# Learned estimates of DFT results for known or invented materials (not simulated directly)

Calculations on c-BN(001) contacted by Hf2Pd with ML-r²SCAN with HSE06 band edges (remark: this method failed a lab check) yield a Schottky barrier height for electrons of 3.00 eV.

Calculations on Si(111) contacted by TaZr2, with segregated Se with ML-r²SCAN with HSE06 band edges (remark: this method failed a lab check) yield a Schottky barrier height for electrons of 0.38 eV.